These calculated values have been blurred a little, so none is exact

m-HfO2, one S atom in place of a host O atom and an extra H atom between lattice sites side by side / approximate HSE06 (remark: S_O–H_i(+7) is lower with its parts further apart; S_O–H_i(+7) may not be converged; the host may rearrange around S_O(+6); S_O(+6) may not be converged; a level of S_O–H_i may be missing) / fixed-charge binding energy (q = +7): -0.71 eV